{"compound": "NaPO2", "space_group": "C2/m, #12", "method": "ML-HSE", "estimated VBM–CBM gap [eV]": 4.31}
{"compound": "LiTlMg4Zn2O8", "space_group": "I4/mmm, #139", "method": "ML-PBE0", "estimated VBM–CBM gap [eV]": 3.01}
{"compound": "KCsCrS4", "space_group": "P2_1/m, #11", "method": "ML-HSE", "estimated VBM–CBM gap [eV]": 1.80}
{"compound": "ordered AlAs0.5P0.5", "space_group": "I-42d, #122", "method": "ML-DD-RSH-CAM", "estimated VBM–CBM gap [eV]": 2.34}
{"compound": "Nb3Ga36AsN40", "space_group": "P3m1, #156", "method": "ML-DD-RSH-CAM with spin-orbit coupling", "estimated VBM–CBM gap [eV]": 2.54}
{"compound": "PdTi6N4", "space_group": "Cmcm", "method": "ML-HSE", "estimated VBM–CBM gap [eV]": 0.00}
{"compound": "Cs2La2CrTe4", "space_group": "C2/m, #12", "method": "ML-HSE", "estimated VBM–CBM gap [eV]": 0.19}
{"compound": "AuAs", "space_group": "P6_3/mmc, #194", "method": "ML-HSE", "estimated VBM–CBM gap [eV]": 0.00}